At the ML-r2SCAN level, Sr₂CaMgO₄ (space group Immm, #71) (at T = 300 K) shows a monoisotopic lattice thermal conductivity of 4 W m-1 K-1. According to ML-r2SCAN, Bi₂Sn₂S₅ (space group P-3m1, #164) has an electron band mass of 0.3 m0.